At the ML-r2SCAN, quasi-harmonic to first order level, BaZnLa4Be2O10 (P2_1, No. 4) shows a mean linear thermal expansion at 300 K by r2SCAN of 11.6 10⁻⁶/K.
At the ML-r2SCAN, quasi-harmonic to first order level, LiTi4N5 (I4/m, No. 87) shows a mean linear thermal expansion at 300 K by r2SCAN of 8.7 10⁻⁶/K.
According to ML-r2SCAN, La3Zr4In4CuPt4 (P1, No. 1) has a mean linear thermal expansion at 300 K of 9.7 ppm/K.
According to ML-r2SCAN, KWSbO6 (Ima2, No. 46) has a mean linear thermal expansion at 300 K of 7.4 ppm/K.
At the ML-r2SCAN, quasi-harmonic to first order level, HfNF (R-3m, No. 166) shows a mean linear thermal expansion at 300 K by r2SCAN of 9.6 10⁻⁶/K.
At the ML-r2SCAN, quasi-harmonic to first order level, AlBO3 (P6_3/m, No. 176) shows a mean linear thermal expansion at 300 K by r2SCAN of 4.7 10⁻⁶/K.
According to ML-r2SCAN, HgIn (P4/mmm, No. 123) has a mean linear thermal expansion at 300 K of 28.7 ppm/K.
At the ML-r2SCAN, quasi-harmonic to first order level, cation-ordered wurtzite Zn3WN4 shows a mean linear thermal expansion at 300 K by r2SCAN of 5.4 10⁻⁶/K.
At the ML-r2SCAN level, YN2 (I4/mmm, No. 139) shows a mean linear thermal expansion at 300 K of 13.2 ppm/K.
According to ML-r2SCAN, FeAl3Ge2 (Pbcn) has a mean linear thermal expansion at 300 K of 12.4 ppm/K.
At the ML-r2SCAN, quasi-harmonic to first order level, LaMg2Cu9 (R-3m, No. 166) shows a mean linear thermal expansion at 300 K by r2SCAN of 15.9 10⁻⁶/K.
According to ML-r2SCAN, AgOCN (P2_1/m, No. 11) has a mean linear thermal expansion at 300 K of 23.0 ppm/K.
According to ML-r2SCAN, ScSi2 (Fm-3m, No. 225) has a mean linear thermal expansion at 300 K of 12.5 ppm/K.
According to ML-r2SCAN, HfB4 (Pnnm, No. 58) has a mean linear thermal expansion at 300 K of 5.7 ppm/K.
At the ML-r2SCAN level, Y6InAl5 (Immm, No. 71) shows a mean linear thermal expansion at 300 K of 12.5 ppm/K.
According to ML-r2SCAN, quasi-harmonic to first order, Ho2W2N3 (C2/m) has a mean linear thermal expansion at 300 K by r2SCAN of 5.9 10⁻⁶/K.
At the ML-r2SCAN+rVV10, quasi-harmonic to first order level, Ba2Ta4Se3S5 (Pm, No. 6) shows a mean linear thermal expansion at 300 K by r2SCAN of 7.6 10⁻⁶/K.
At the ML-r2SCAN, quasi-harmonic to first order level, Sc6NiS4 (I4/mmm, No. 139) shows a mean linear thermal expansion at 300 K by r2SCAN of 11.4 10⁻⁶/K.
At the ML-r2SCAN, quasi-harmonic to first order level, CuGa2Si2 (Cmcm, No. 63) shows a mean linear thermal expansion at 300 K by r2SCAN of 13.7 10⁻⁶/K.
At the ML-r2SCAN level, Cu2CdSiS4 (I-42m, No. 121) shows a mean linear thermal expansion at 300 K of 9.1 ppm/K.
At the ML-r2SCAN, quasi-harmonic to first order level, RbK2Ag3As2 (R-3m, No. 166) shows a mean linear thermal expansion at 300 K by r2SCAN of 24.0 10⁻⁶/K.
According to ML-r2SCAN, quasi-harmonic to first order, Lu2TiO5 (Pnnm, No. 58) has a mean linear thermal expansion at 300 K by r2SCAN of 6.2 10⁻⁶/K.
According to ML-r2SCAN+U, NiRh2O4 (I4_1md, No. 109) has a mean linear thermal expansion at 300 K of 5.2 ppm/K.
According to ML-r2SCAN, quasi-harmonic to first order, Ti2Re2N5 (C2/m, No. 12) has a mean linear thermal expansion at 300 K by r2SCAN of 6.0 10⁻⁶/K.
According to ML-r2SCAN, Li2BaGeS4 (I-42m) has a mean linear thermal expansion at 300 K of 16.7 ppm/K.
According to ML-r2SCAN+rVV10, quasi-harmonic to first order, MgZn2Be2Te5 (P-1, No. 2) has a mean linear thermal expansion at 300 K by r2SCAN of 8.0 10⁻⁶/K.
According to ML-r2SCAN, quasi-harmonic to first order, Hf12AlInN4O4 (Cmc21) has a mean linear thermal expansion at 300 K by r2SCAN of 7.1 10⁻⁶/K.
According to ML-r2SCAN, quasi-harmonic to first order, MnZn5Ni10Hg2 (P3m1, No. 156) has a mean linear thermal expansion at 300 K by r2SCAN of 14.7 10⁻⁶/K.
At the ML-r2SCAN level, In7AuSe6S5 (Fdd2, No. 43) shows a mean linear thermal expansion at 300 K of 9.2 ppm/K.
According to ML-r2SCAN, quasi-harmonic to first order, CaNdAlSi2As2 (P3m1, No. 156) has a mean linear thermal expansion at 300 K by r2SCAN of 9.4 10⁻⁶/K.
At the ML-r2SCAN, quasi-harmonic to first order level, LuMoN (P4/nmm, No. 129) shows a mean linear thermal expansion at 300 K by r2SCAN of 6.4 10⁻⁶/K.
At the ML-r2SCAN, quasi-harmonic to first order level, Ta2GeFe3 (P6_3/mmc, No. 194) shows a mean linear thermal expansion at 300 K by r2SCAN of 7.7 10⁻⁶/K.